Machine-learning estimates for possibly hypothetical materials.

Calculations on Ba4Mo3WO16 (space group P-1) with ML-DFT-HSE06 yield a low-frequency dielectric constant of 11.3. Calculations on LiAlO2 (space group P41212) with ML-r2SCAN+U yield a low-frequency dielectric constant of 5.75. Calculations on Be1 O5 Se2 (space group Pbcn) with ML-DFT-r2SCAN yield a low-frequency dielectric constant of 8.3. With ML-DFT-r2SCAN, we obtain for Cs2LiCo(PN)6 (space group P21/c) a low-frequency dielectric constant of 8.9. Calculations on Cd1 F5 N1 W1 (space group P2_1) with ML-DFT-HSE06 yield a low-frequency dielectric constant of 6.7. With ML-DFT-r2SCAN, we obtain for Cs3 Se6 Sn1 U1 (space group Pm) a low-frequency dielectric constant of 9.6. Calculations on NF3·HF (space group Cm) with ML-DFT-r2SCAN yield a low-frequency dielectric constant of 3.75. With ML-r2SCANh, we obtain for Al6 Ba1 Mg6 O20 Ti2 (space group R-3) a low-frequency dielectric constant of 13.9. Calculations on Ca1 Cu1 Sc1 Se1 Te2 (space group Cmcm) with ML-DFT-r2SCAN yield a low-frequency dielectric constant of 23.1. With ML-r2SCAN and r2SCAN+rVV10, we obtain for ordered Mg0.375Zn0.125Hg0.5Se (space group I-4m2) a low-frequency dielectric constant of 13.4. Calculations on Nd1 O6 Sb1 Sn1 (space group P312) with ML-DFT-HSE06 yield a low-frequency dielectric constant of 12.4. With ML-DFT-r2SCAN, we obtain for C15H16F3NO4 (space group P-1) a low-frequency dielectric constant of 3.84. With ML-DFT-r2SCAN, we obtain for Ca11 S1 Sb4 Se2 Te2 (space group R3) a low-frequency dielectric constant of 16.3. With ML-r2SCAN+U and HSE06, we obtain for Ba4NiAsO8 (space group Cmmm) a low-frequency dielectric constant of 17.0. Calculations on F2 S2 Sr3 (space group I2_13) with ML-DFT-r2SCAN yield a low-frequency dielectric constant of 10.4. Calculations on Zn2In2FeAuO7 (space group R-3m) with ML-r2SCAN and HSE06 yield a low-frequency dielectric constant of 11.1. With ML-r2SCAN+U+rVV10 and HSE06, we obtain for F9 Fe1 Mo1 Na2 (space group P-1) a low-frequency dielectric constant of 6.7. Calculations on Ba2 Ga1 La1 S5 (space group Cmc2_1) with ML-r2SCAN and r2SCAN+rVV10 yield a low-frequency dielectric constant of 12.8. With ML-r2SCAN, with HSE06's ε∞, we obtain for wattersite (Hg5CrO6) a low-frequency dielectric constant of 10.7. Calculations on In1 Mn1 S3 Y1 (space group Pnma) with ML-r2SCAN+rVV10 yield a low-frequency dielectric constant of 21.9. With ML-DFT-r2SCAN, we obtain for Ac2 Mg1 Np1 O9 Zn2 (space group Cmc2_1) a low-frequency dielectric constant of 19.6. Calculations on Al2 Se2 Te1 (space group C2/m) with ML-r2SCAN and r2SCAN+rVV10 yield a low-frequency dielectric constant of 8.8. Calculations on As2 Ba3 S8 (space group P2_1/c) with ML-r2SCAN+rVV10 yield a low-frequency dielectric constant of 10.8. With ML-DFT-r2SCAN, we obtain for Be1 Hg1 S2 (space group Pmc2_1) a low-frequency dielectric constant of 13.5.